Throughout this document, values are a machine-learned model's estimates of what the named functional would produce, not calculations or measurements. Some random noise has been added.

ML-estimated HSE06 predicts the pairing energy (isolated neutral defects minus neutral pair, positive if bound) for one S atom in an interstitial position with Ru at an interstitial site as its nearest neighbour in α-Al2O3 to be 3.8 eV.
For In on the Zr sublattice as a nearest neighbour of a single Ag interstitial in Hf0.5Zr0.5O2 in hafnia's polar orthorhombic form, with Hf and Zr in alternate (001) planes, the pair dissociation energy (energy needed to split the neutral pair into isolated neutral defects) expected from ML-estimated HSE06 is 4.52 eV.
Here the pair binding strength (energy by which the neutral pair lies below its separate neutral constituents) for Ta on the Ga sublattice adjacent to a single O vacancy in β-Ga2O3 is given by ML-estimated HSE06 as -0.3 eV.
Within the ML-estimated HSE06 approximation, the pair binding strength (energy by which the neutral pair lies below its separate neutral constituents) for the nearest-neighbour configuration of W occupying one Ti site and one Sb atom in place of a host O atom in anatase TiO2 takes the value -0.1 eV.
Estimated neutral complex binding energy for the first-neighbour pair formed by the S_i defect and an interstitial Nb atom in rutile GeO2 (ML-estimated HSE06): 2.95 eV.
Applied to the 1NN complex of the Fe interstitial with Ni occupying one Ga site in GaAs (F-43m), ML-estimated HSE06 gives the pair stabilization energy (energy saved by combining two neutral defects into a neutral complex) as about 1.4 eV.
